Calculated results with some random noise added

{"compound": "HfO2", "space_group": "Pca21", "system": "Mg on Hf's site next to interstitial H", "method": "approximate HSE", "remark": "the host may rearrange around Mg_Hf–H_i(+2); a lower state of Mg_Hf–H_i(+2) may be missing; the host may rearrange around Mg_Hf(+1)", "complex binding energy for Mg_Hf[+] + Hᵢ[+] ⇌ (Mg_Hf–Hᵢ)[2+] (positive = bound) [eV]": 0.32}